Machine-learning estimates, not calculations

Calculations on the Pt (100)/CaO (100) interface with ML-estimated r2SCAN+rVV10 (remark: this method failed a lab check: work of separation) yield an interface separation energy of 1.51 J m-2.